Surrogate-model predictions

Within ML-predicted r²SCAN+rVV10, P-62m TaN(11-20) on F-43m ZnS(110) (remark: this method failed a lab check: work of separation) is found to have a work of separation of 0.35 J/m².
hexagonal PdTe(0001)/monoclinic TaTe2(20-1) was studied in ML-predicted r²SCAN+rVV10, where its work of separation equals 0.97 J/m².
cubic Ti3AlC(110)/rhombohedral Ba2BiSbO6(0001) was studied in ML-predicted r²SCAN+rVV10 (remark: this method failed a lab check: work of separation), where its work of separation equals 3.06 J/m².
P63/mmc Zn(0001) on Cmc21 MoP2(010) was studied in ML-predicted r²SCAN+rVV10, where its work of separation equals 1.03 J/m².
cubic TiN(100)/orthorhombic HfGe2(010) was studied in ML-predicted r²SCAN+rVV10, where its work of separation equals 1.63 J/m².
cubic VN(100)/tetragonal AgAlTe2(110) was studied in ML-predicted r²SCAN+rVV10 (remark: this method failed a lab check: work of separation), where its work of separation equals 0.76 J/m².
Within ML-predicted r²SCAN+rVV10, Ir(001) on top of NbN(110) (remark: this method has passed no lab check, and failed one on pairs that react) is found to have a work of separation of 4.48 J/m².
Within ML-predicted r²SCAN+rVV10, rhombohedral KErS2(0001)/trigonal Li2CeP2(0001) is found to have a work of separation of 0.61 J/m².
tetragonal Hf3Ge2(111)/trigonal La2O2S(01-11) was studied in ML-predicted r²SCAN+rVV10 (remark: this method failed a lab check: work of separation), where its work of separation equals 1.51 J/m².
cubic YB12(100)/cubic NaCl(100) was studied in ML-predicted r²SCAN+rVV10 (remark: this method failed a lab check: work of separation), where its work of separation equals 0.44 J/m².
cubic Pt(100)/orthorhombic ZrSi(010) was studied in ML-predicted r²SCAN+rVV10, where its work of separation equals 5.09 J/m².
monoclinic ZnWO4(110)/hexagonal Mg3BN3(10-12) was studied in ML-predicted r²SCAN+rVV10, where its work of separation equals 1.77 J/m².
Within ML-predicted r²SCAN+rVV10, Pt3Sn(111) on top of PdCoO2(01−12) (remark: this method has passed no lab check, and failed one on pairs that react) is found to have a work of separation of 1.85 J/m².
Within ML-predicted r²SCAN+rVV10, Hf(0001) on top of RuB2(110) (remark: this method has passed no lab check, and failed one on pairs that react) is found to have a work of separation of 5.38 J/m².
rhombohedral ZnPtF6(01-12)/orthorhombic Au2O3(010) was studied in ML-predicted r²SCAN+rVV10, where its work of separation equals 0.72 J/m².
tetragonal RuO2(100)/cubic CsF(100) was studied in ML-predicted r²SCAN+rVV10 (remark: this method failed a lab check: work of separation), where its work of separation equals 0.41 J/m².